Machine-learning estimates, not calculations

With ML-r2SCAN+rVV10, we obtain for Ibam SiSe<sub>2</sub> (010) deposited on Pnma LaAsTe (101) a work of separation (WoS) of 0.3 J/m².
Calculations on P6<sub>3</sub>mc MoN (10-10) deposited on I4/mmm Bi<sub>2</sub>O<sub>2</sub>Te (101) with ML-r2SCAN+rVV10 (remark: this method failed a lab check: work of separation) yield a work of separation (WoS) of 1.5 J/m².
Calculations on P-6m2 LiPd (10-11) deposited on P4<sub>2</sub>/mnm SnO<sub>2</sub> (101) with ML-r2SCAN+rVV10 (remark: this method failed a lab check: work of separation) yield a work of separation (WoS) of 2.6 J/m².
With ML-r2SCAN+rVV10, we obtain for P4/mmm FePt(100) on C2/m Hf2Te(001) a work of separation (WoS) of 2.6 J/m².
Calculations on Pnma TiB (210) deposited on I-4 Ni<sub>3</sub>P (100) with ML-r2SCAN+rVV10 yield a work of separation (WoS) of 4.4 J/m².
Calculations on Al (111) on top of W<sub>5</sub>Si<sub>3</sub> (101) with ML-r2SCAN+rVV10 (remark: this method has passed no lab check, and failed one on pairs that react) yield an interfacial cleavage energy of 3.3 J/m².
With ML-r2SCAN+rVV10, we obtain for Fm-3m PtSn<sub>2</sub> (111) deposited on P6<sub>3</sub>/mmc Ti<sub>2</sub>AlC (0001) a work of separation (WoS) of 2.9 J/m².
With ML-r2SCAN+rVV10, we obtain for Pb (111) on top of YTaO<sub>4</sub> (−111) (remark: this method failed a lab check: a work of adhesion's change between two substrates) an interfacial cleavage energy of 0.4 J/m².
With ML-r2SCAN+rVV10, we obtain for P6<sub>3</sub>/mmc RhTe (10-11) deposited on Pnma IrGe (001) a work of separation (WoS) of 2.3 J/m².
With ML-r2SCAN+rVV10, we obtain for P-3m1 Ge2Sb2Te5(0001) on P-3m1 MgO2H2(0001) a work of separation (WoS) of 0.2 J/m².
Calculations on Ag (001) on top of CeO<sub>2</sub> (110) with ML-r2SCAN+rVV10 (remark: this method failed a lab check: a work of adhesion's change between two substrates) yield an interfacial cleavage energy of 0.9 J/m².
With ML-r2SCAN+rVV10, we obtain for I4/m Nb<sub>4</sub>N<sub>5</sub> (100) deposited on Pnma PdSi (101) a work of separation (WoS) of 2 J/m².
With ML-r2SCAN+rVV10, we obtain for P21/m Ir4Si5(001) on P63mc InN(10-10) (remark: this method failed a lab check: work of separation) a work of separation (WoS) of 3.5 J/m².
Calculations on I4/mmm Hf<sub>3</sub>Te<sub>2</sub> (001) deposited on I4<sub>1</sub>/a SrWO<sub>4</sub> (001) with ML-r2SCAN+rVV10 (remark: this method failed a lab check: work of separation) yield a work of separation (WoS) of 0.4 J/m².
Calculations on Pnma CoB(001) on Fddd TiGe2(010) with ML-r2SCAN+rVV10 yield a work of separation (WoS) of 3.3 J/m².
Calculations on P-3m1 Co<sub>2</sub>AlSi<sub>2</sub> (0001) deposited on P4/mmm MnGa (001) with ML-r2SCAN+rVV10 yield a work of separation (WoS) of 3.5 J/m².